Q: What does ML-r2SCAN give for neutral V$_{Cu}$ in CaCu$_2$Si$_2$ [I4/mmm] (Cu-rich regime)?
A: The formation enthalpy is 1.3 eV.

Task: estimate the ML-r2SCAN result for the (301) surface of FeNiB2 [Pmma].
Answer: E$_{vac}$ − E$_F$ 5.1 eV

Q: What does ML-r2SCAN with HSE06 band edges give for N$_{O}$ in diopside-type CaMgGe$_2$O$_6$ (remark: further charges may be stable)?
A: The (0/−) charge transition level above the VBM is 2.0 eV.

Task: estimate the ML-HSE06 result for the (010) surface plane of HgMg$_2$Se$_3$ [Cc] (from the bulk band edges).
Answer: valence band maximum below the vacuum level 6.6 eV

Task: estimate the ML-r2SCAN with HSE06 band edges result for the RhTe$_2$/F-terminated diamond(111) metal-semiconductor junction (remark: this method failed a lab check).
Answer: n-type Schottky barrier 1.4 eV

Task: estimate the ML-r2SCAN result for K$_3$NiPd$_2$O$_6$ [Cmcm].
Answer: total (electronic + ionic) dielectric constant 10

Q: What does ML-DD-RSH-CAM give for F$_{O}$ in calcium metaphosphate (CaP$_2$O$_6$) [Cc] (remark: further charges may be stable)?
A: The (+/0) charge transition level above the VBM is 6.8 eV.

Task: estimate the ML-r2SCAN result for LaNi3 on InGaP2(110).
Answer: γ$_{int}$ -1.3 J/m²

Q: What does ML-r2SCAN+rVV10 give for Hg4NpS4 [C2/m]?
A: The hole effective mass m$_p$* is 0.8 mₑ.

Q: What does ML-r2SCAN give for neutral V$_{N}$ in H$_{12}$Mg$_3$Ti$_2$Zr$_7$N$_{18}$ [C2/m] (N-rich regime)?
A: The formation enthalpy is 1.1 eV.

Q: What does ML-r2SCAN+rVV10 give for Si–Zr–La–O–N glass (19.8 at.% Si, 11.1 at.% Zr, 7.2 at.% La, 40.2 at.% O and 21.6 at.% N) (remark: a learned potential made the glass)?
A: The mass density (ρ) is 4.4 g/cc.

Q: What does ML-r2SCAN+rVV10 give for CsKBaO2 [R-3m]?
A: The electron band mass is 0.5 mₑ.

Task: estimate the ML-r2SCAN+rVV10 with HSE06 band edges result for Ga(010)/Ta$_3$N$_5$(110).
Answer: n-type Schottky barrier 0.3 eV

Task: estimate the ML-HSE06 + SOC result for Zn$_{0.1875}$Cd$_{0.8125}$S$_{0.9375}$Se$_{0.0625}$/Zn$_{0.125}$Cd$_{0.8125}$Mg$_{0.0625}$Se on a (001) Zn$_{0.25}$Cd$_{0.75}$Se substrate (remark: this method failed a lab check).
Answer: valence band discontinuity ΔE$_v$ (positive if higher in Zn$_{0.1875}$Cd$_{0.8125}$S$_{0.9375}$Se$_{0.0625}$) -0.3 eV

Q: What does ML-r2SCAN+rVV10 with HSE06 band edges give for a rhombohedral KBrO$_3$(11$\bar{2}$0)/zircon-type HfSiO$_4$(110) heterostructure?
A: The valence band discontinuity ΔE$_v$ (positive if higher in KBrO$_3$) is 0.2 eV.

Task: estimate the ML-r2SCAN+rVV10 result for Fm-3m CaSe(100) on I4/mmm Sr4As2O(001) (remark: this method failed a lab check).
Answer: ideal work of separation (W$_{sep}$) 0.7 J/m²